Machine-learning estimates, not calculations

{"compound": "wurtzite GaN", "space_group": "P63mc", "system": "S on N's site next to interstitial Na", "method": "ML-predicted HSE06", "binding energy (positive if they attract) (Fermi level at the conduction band's bottom) [eV]": -0.42}
{"compound": "w-AlN", "system": "Mn–Sc defect pair (MnAl–ScAl)", "method": "ML-estimated HSE06", "binding energy (positive if they attract) (Mn_Al(0) + Sc_Al(0) → Mn_Al–Sc_Al(0)) [eV]": 0.12}
{"compound": "monoclinic HfO2", "space_group": "No. 14", "system": "C–K defect pair (CO–KHf)", "method": "ML-HSE06", "binding energy (positive if they attract) (C_O(+1) + K_Hf(-3) → C_O–K_Hf(-2)) [eV]": 1.99}
{"compound": "alpha-SnO", "space_group": "P4/nmm", "system": "F on O's site next to interstitial C", "method": "ML-estimated HSE06", "binding energy (positive if they attract) (F_O(+1) + C_i(0) → F_O–C_i(+1)) [eV]": 0.29}
{"compound": "zircon-type ZrSiO4", "system": "interstitial Ta (Ta_i) diffusion, net charge +5", "method": "estimated r2SCAN", "migration barrier [eV]": 1.11}
{"compound": "antiferrodistortive SrTiO3", "system": "P–W defect pair (PO–WTi)", "method": "estimated HSE06", "remark": "shallow levels aren't counted", "transition level below conduction band (+8/+7) [eV]": 3.16}
{"compound": "alpha-Al2O3", "system": "Be–In defect pair (BeAl–InAl)", "method": "surrogate HSE06", "binding energy (positive if they attract) (Be_Al(+2) + In_Al(0) → Be_Al–In_Al(+2)) [eV]": 0.24}
{"compound": "monoclinic ZrO2", "system": "interstitial vanadium diffusion, net charge +4", "method": "ML-predicted HSE06", "migration barrier [eV]": 2.2}